Learned estimates of DFT results for materials that may not exist (not simulated directly):

We ran ML-r2SCAN+rVV10 with HSE06 band edges on Ir(111) on an YF3(001) substrate and found that its n-type Schottky barrier is 5.1 eV. When Cu(001) on a ZnTiO3(0001) substrate is calculated with ML-r2SCAN+rVV10 with HSE06 band edges, the n-type Schottky barrier is 1.8 eV. When CoAl(110) on a CaF2(111) substrate is calculated with ML-r2SCAN+rVV10 with HSE06 band edges, the n-type Schottky barrier is 3.5 eV. When Cu(001) on YPO4(100) (zircon structure) is calculated with ML-r2SCAN+rVV10 with HSE06 band edges, the n-type Schottky barrier is 3.5 eV. We ran ML-r2SCAN+rVV10 with HSE06 band edges on Ga(010) on a CaMoO4(112) substrate and found that its n-type Schottky barrier is 0.6 eV. When Ru(0001) on a NaTaO3(010) substrate is calculated with ML-r2SCAN+rVV10 with HSE06 band edges, the n-type Schottky barrier is 0.5 eV. We ran ML-r2SCAN+rVV10 with HSE06 band edges on Zn(0001) on a GaN(11−20) substrate and found that its n-type Schottky barrier is 1.1 eV. When RuAl(110) on a rutile-structured GeO2(110) substrate is calculated with ML-r2SCAN+rVV10 with HSE06 band edges, the n-type Schottky barrier is 0.8 eV. When La(111) on a Sc2Si2O7(110) substrate is calculated with ML-r2SCAN+rVV10 with HSE06 band edges, the n-type Schottky barrier is 1.2 eV. We ran ML-r2SCAN+rVV10 with HSE06 band edges on CuAu(101) on a Sn-terminated SrSnO3(010) substrate and found that its n-type Schottky barrier is 1.2 eV. We ran ML-r2SCAN+rVV10 with HSE06 band edges on AgMg(110) on SrF2(111) (fluorite structure) and found that its n-type Schottky barrier is 2.3 eV. When AgMg(110) on a KMgF3(110) substrate is calculated with ML-r2SCAN+rVV10 with HSE06 band edges, the n-type Schottky barrier is 2.6 eV. We ran ML-r2SCAN+rVV10 with HSE06 band edges on Cd(0001) on a polar orthorhombic hafnia-structured ZrO2(100) substrate and found that its n-type Schottky barrier is 1.0 eV. We ran ML-r2SCAN+rVV10 with HSE06 band edges on Ru(0001) on a LaAlO3(11−20) substrate and found that its n-type Schottky barrier is 1.8 eV. We ran ML-r2SCAN+rVV10 with HSE06 band edges on Pb(111) on YF3(001) (β-YF3 structure) and found that its n-type Schottky barrier is 4.2 eV. We ran ML-r2SCAN+rVV10 with HSE06 band edges on La(111) on an AlF3(10−10) substrate and found that its n-type Schottky barrier is 2.6 eV. When Cu(111) on YVO4(100) (zircon structure) is calculated with ML-r2SCAN+rVV10 with HSE06 band edges, the n-type Schottky barrier is 0.4 eV. When Pt(001) on a KBr(001) substrate is calculated with ML-r2SCAN+rVV10 with HSE06 band edges, the n-type Schottky barrier is 2.7 eV. When Al3Sc(111) on a LaInO3(001) substrate is calculated with ML-r2SCAN+rVV10 with HSE06 band edges, the n-type Schottky barrier is 0.9 eV. When Ca(001) on AlN(11−20) (wurtzite structure) is calculated with ML-r2SCAN+rVV10 with HSE06 band edges, the n-type Schottky barrier is 2.3 eV. We ran ML-r2SCAN+rVV10 with HSE06 band edges on Ni(111) on a NaF(001) substrate and found that its n-type Schottky barrier is 4.0 eV. When Ba(110) on a MgAl2O4(001) substrate is calculated with ML-r2SCAN+rVV10 with HSE06 band edges, the n-type Schottky barrier is 1.5 eV. When Ir(111) on Si3N4(10−10) (β-silicon nitride structure) is calculated with ML-r2SCAN+rVV10 with HSE06 band edges, the n-type Schottky barrier is 4.0 eV. When Li(110) on Si3N4(10−10) (β-silicon nitride structure) is calculated with ML-r2SCAN+rVV10 with HSE06 band edges, the n-type Schottky barrier is 3.1 eV.